# ML estimates for real and hypothetical materials (not calculations)

We ran ML-DFT-r2SCAN on NbCo4Ga3(110) (Im-3m, cubic) and found that its specific surface energy is 1.83 J/m².
When Zr32N31(100) (Pm-3m, cubic) is calculated with ML-DFT-r2SCAN, the specific surface energy is 1.53 J/m².
We ran ML-DFT-r2SCAN on the (110) surface of AgCu3I4 (I-42m) and found that its specific surface energy is 0.11 J/m².
When LiCd2InSb4(01-18) (R3m, rhombohedral) is calculated with ML-DFT-r2SCAN, the specific surface energy is 0.35 J/m².
We ran ML-DFT-r2SCAN on TiMg2(041) (Cmcm, orthorhombic) and found that its specific surface energy is 1.12 J/m².
When i-MAX Y2Mo4Al3C3(010) (C2/c, monoclinic) is calculated with ML-DFT-r2SCAN, the specific surface energy is 1.99 J/m².
We ran ML-DFT-r2SCAN on Zr3W2ZnC4(21-30) (P6_3/mmc, hexagonal) and found that its specific surface energy is 2.37 J/m².
When Ca2BeInAlSiS8(110) (P-1, triclinic) is calculated with ML-DFT-r2SCAN, the specific surface energy is 0.39 J/m².
When CaNbO3(211) (Pm-3m, cubic) is calculated with ML-r2SCAN+rVV10, the specific surface energy is 1.39 J/m².
We ran ML-r2SCAN+rVV10 on Rb2PaTa2TlO9(01-1) (P1, triclinic) and found that its specific surface energy is 0.96 J/m².
We ran ML-DFT-PBEsol on Sr6PdPt(010) (Amm2, orthorhombic) and found that its specific surface energy is 0.37 J/m².
We ran ML-r2SCAN+rVV10 on C18H16FNO(20-1) (P2_1, monoclinic) and found that its specific surface energy is 0.10 J/m².
When the (110) surface of GaHf2O5 (C2/m) is calculated with ML-DFT-r2SCAN, the specific surface energy is 0.92 J/m².
When Pt2PdGe(20-1) (C2/m, monoclinic) is calculated with ML-DFT-r2SCAN, the specific surface energy is 1.40 J/m².
We ran ML-DFT-r2SCAN on Ba2BiPO6(311) (Fm-3m, cubic) and found that its specific surface energy is 0.48 J/m².
When KPt2Pb2(001) (I4/mmm, tetragonal) is calculated with ML-DFT-r2SCAN, the specific surface energy is 0.40 J/m².